A fitted model's guesses for real and hypothetical materials.

We ran ML-hybrid DFT (HSE06) on the (111) surface of CdSeO4 (space group F-43m) (from the bulk band edges) and found that its ionization potential is 9.2 eV.
We ran ML-hybrid DFT (HSE06) on the (100) surface of ScYSe3 (space group Pnma) (from the bulk band edges) and found that its ionization potential is 6.0 eV.
We ran ML-hybrid DFT (HSE06) on the (0001) surface of Ba5Er2Al2TiO13 (space group P63/mmc, hexagonal) (from the bulk band edges) (remark: 4f levels left out) and found that its ionization potential is 5.5 eV.
We ran ML-hybrid DFT (HSE06) on the (101) surface of TiSn4Ge3O12 (space group I-42d, tetragonal) (from the bulk band edges) and found that its ionization potential is 6.3 eV.
We ran ML-DFT (r2SCAN) on the (110) surface of LuBO2Se (space group Cmc21) (from the bulk band edges) and found that its ionization potential is 5.6 eV.
We ran ML-DFT (r2SCAN) on the (113) surface of CuSr9O10 (space group C2/m, monoclinic) (from the bulk band edges) and found that its ionization potential is 3.3 eV.
We ran ML-hybrid DFT (HSE06) on the (151) surface of MoPO4 (space group Cmcm, orthorhombic) (from the bulk band edges) and found that its ionization potential is 6.7 eV.
When the (101) surface of SrCaGe (space group Pnma, orthorhombic) (from the bulk band edges) is calculated with ML-DFT (r2SCAN), the ionization potential is 2.9 eV.
We ran ML-hybrid DFT (HSE06) on the (100) surface of GeS (space group P42/m) (from the bulk band edges) and found that its ionization potential is 5.5 eV.
We ran ML-hybrid DFT (HSE06) on the (10-17) surface of Rb8Ta6O19 (space group R-3, rhombohedral) (from the bulk band edges) and found that its ionization potential is 6.0 eV.
We ran ML-DFT (r2SCAN) on the (10-11) surface of DyZnPO (space group R-3m) (from the bulk band edges) (remark: 4f levels left out) and found that its ionization potential is 3.8 eV.
When the (0001) surface of Rb3TlRu2O8 (space group P-3m1, trigonal) (from the bulk band edges) is calculated with ML-hybrid DFT (HSE06), the ionization potential is 5.2 eV.
When the (001) surface of Ge2Si (space group Imma) (from the bulk band edges) is calculated with ML-hybrid DFT (HSE06), the ionization potential is 4.9 eV.
We ran ML-hybrid DFT (HSE06) on the (10-14) surface of RbSmS2 (space group R-3m) (from the bulk band edges) (remark: 4f levels left out) and found that its ionization potential is 5.2 eV.
We ran ML-r²SCAN+rVV10 on the (001) surface of GeAsSe (space group Pnna, orthorhombic) (from the bulk band edges) and found that its ionization potential is 5.8 eV.
We ran ML-hybrid DFT (HSE06) on the (20-1) surface of MnTi2O6 (space group C2/m) (from the bulk band edges) and found that its ionization potential is 9.0 eV.
We ran ML-r²SCAN+U on the (12-3) surface of BaY2TiO6 (space group Pc, monoclinic) (from the bulk band edges) and found that its ionization potential is 5.7 eV.
We ran ML-hybrid DFT (HSE06) on the (001) surface of SiTe2Se2 (space group P21, monoclinic) (from the bulk band edges) and found that its ionization potential is 5.5 eV.
We ran ML-DFT (r2SCAN) on the (001) surface of LaAgSe2 (space group P212121, orthorhombic) (from the bulk band edges) and found that its ionization potential is 5.7 eV.
When the (100) surface of TeO2 (space group Pmc21, orthorhombic) (from the bulk band edges) is calculated with ML-r²SCAN+rVV10, the ionization potential is 6.1 eV.
When the (010) surface of ZnSiSb2 (space group Pcca, orthorhombic) (from the bulk band edges) is calculated with ML-hybrid DFT (HSE06), the ionization potential is 4.5 eV.
When the (001) surface of NiPdF4 (space group P-1, triclinic) (from the bulk band edges) is calculated with ML-r²SCAN+U, the ionization potential is 7.0 eV.
We ran ML-hybrid DFT (HSE06) on the (110) surface of Tl5Te2I (space group I4/mcm) (from the bulk band edges) and found that its ionization potential is 4.2 eV.
When the (110) surface of IrSbTe (space group P213, cubic) (from the bulk band edges) is calculated with ML-DFT (r2SCAN), the ionization potential is 5.1 eV.